Properties predicted by machine learning (not simulated directly)

We ran ML-HSE06+SOC on the InAs₁₋ₓPₓ (x = 0.375)–InₓGa₁₋ₓAs (x = 0.3125) heterointerface on Ge(110) and found that its predicted band gap E_g of In₀.₃₁₂₅Ga₀.₆₈₇₅As is 0.88 eV.

We ran ML-HSE06+SOC on GaAs0.75P0.25/Zn0.1875Cd0.8125Se on GaAs(001) and found that its predicted band gap E_g of Zn₀.₁₈₇₅Cd₀.₈₁₂₅Se is 1.42 eV.

We ran ML-HSE06+SOC on In0.8125Ga0.1875As0.9375P0.0625/In0.25Al0.75Sb on InP(110) and found that its predicted band gap E_g of In₀.₂₅Al₀.₇₅Sb is 0.76 eV.

When the In₀.₄₃₇₅Ga₀.₅₆₂₅As₀.₆₂₅P₀.₃₇₅–GaAs heterointerface on GaAs(001) is calculated with ML-HSE06+SOC, the predicted band gap E_g of GaAs is 1.30 eV.

When the AlₓGa₁₋ₓSb (x = 0.4375)–AlAs₁₋ₓSbₓ (x = 0.875) heterointerface on InP(001) is calculated with ML-HSE06+SOC, the predicted band gap E_g of AlAs₀.₁₂₅Sb₀.₈₇₅ is 1.20 eV.

When the Hg₀.₅Mg₀.₅S₀.₈₁₂₅Se₀.₁₈₇₅–AlₓGa₁₋ₓAs (x = 0.25) heterointerface on InP(001) is calculated with ML-HSE06+SOC, the predicted band gap E_g of Al₀.₂₅Ga₀.₇₅As is 1.03 eV.

When the GaP₁₋ₓSbₓ (x = 0.8125)–Al₀.₅Ga₀.₅As₀.₆₈₇₅Sb₀.₃₁₂₅ heterointerface on GaAs(001) is calculated with ML-HSE06+SOC, the predicted band gap E_g of Al₀.₅Ga₀.₅As₀.₆₈₇₅Sb₀.₃₁₂₅ is 1.35 eV.

When the InₓGa₁₋ₓAs (x = 0.875)–InₓAl₁₋ₓP (x = 0.9375) heterointerface on InP(110) is calculated with ML-HSE06+SOC, the predicted band gap E_g of In₀.₉₃₇₅Al₀.₀₆₂₅P is 1.47 eV.